Estimated by a model fitted to DFT

{"compound": "monoclinic ZrO2", "system": "(Ge_Zr + Lu_Zr) complex", "method": "ML-HSE06", "binding energy of the complex for (Ge_Zr–Lu_Zr)⁰ from Ge_Zr⁺¹ + Lu_Zr⁻¹ (positive if bound) [eV]": 0.51}
{"compound": "HfO2", "space_group": "Pca21", "system": "Ni migration by the interstitial mechanism, polar orthorhombic, charge +1", "method": "ML-predicted r2SCAN", "migration barrier [eV]": 1.69}
{"compound": "WSe2", "space_group": "P63/mmc", "system": "Cr migration by the interstitial mechanism, bulk 2H, charge +3", "method": "estimated r2SCAN", "migration barrier [eV]": 1.19}
{"compound": "diamond cubic Si", "system": "(Ge_Si + Mg_Si) complex", "method": "ML-HSE06", "binding energy of the complex for (Ge_Si–Mg_Si)⁻¹ from Ge_Si⁰ + Mg_Si⁻¹ (positive if bound) [eV]": 0.2}